# Estimates from a network trained on simulations for materials that may not exist (not first-principles results)

In0.4375Al0.5625As/In0.1875Ga0.8125Sb on InP(001) by ML-HSE06 + SOC (remark: this method failed a lab check) -> valence band offset ΔE_v (positive if lower in In0.1875Ga0.8125Sb) -1.23 eV
ScNi2Ga on c-BN(110) by ML-r²SCAN -> interface energy per unit area 2.95 J/m2
Mo2S3/AlGaN2(000-1) Schottky contact by ML-r2SCAN with HSE06 band edges (remark: this method failed a lab check) -> n-type barrier height 2.93 eV
C32H32N2O4Zn(22-1) surface (space group C2, no. 5) by ML-r2SCAN+rVV10 -> surface energy γ 0.14 J/m2
ScAu2O4 (space group C2/c, no. 15) by ML-HSE06 -> ε_∞ 6.96
Al0.75Ga0.25As/In0.3125Al0.3125Ga0.375As0.125P0.875 on GaAs(001) by ML-HSE06 + SOC (remark: this method failed a lab check) -> valence band offset ΔE_v (positive if lower in In0.3125Al0.3125Ga0.375As0.125P0.875) 0.13 eV
B in the Ti matrix (T = 550 K) by ML-r²SCAN -> free energy of grain boundary segregation -0.40 eV
amorphous Ga0.26As0.16Te0.23Se0.35 by ML-r2SCAN+D3 (remark: a learned potential made the glass) -> estimated E_gap (excl. tail states) 1.43 eV
CuPd5Y6 (space group Cmmm, no. 65) by ML-r²SCAN -> bulk elastic modulus 93 GPa
Li7Tl2Si2B2O11 (space group I-4) by ML-r²SCAN -> G-modulus 35.2 GPa
Pd2B/c-BN(110) Schottky contact by ML-r²SCAN -> interface energy per unit area 3.75 J/m2
Be4K6Cs2SiGe3Te16(001) surface (space group P-1, no. 2) by ML-r2SCAN+rVV10 -> ionisation energy 4.36 eV
Ga0.7In0.3O1.09N0.27 in contact with 4H-SiC by ML-r2SCAN with hybrid band edges (remark: a learned potential made the glass; this method failed a lab check) -> electron barrier height -1.85 eV
CsInBr3 (space group Fm-3m), (111) surface by ML-r2SCAN+rVV10 -> ionisation energy 5.42 eV
GaAu4Cu4(100) surface (space group I4/mmm, no. 139) by ML-r²SCAN -> work function Φ 4.71 eV
Nb2HfC(100) surface (space group Cmmm, no. 65) by ML-r²SCAN -> work function Φ 4.39 eV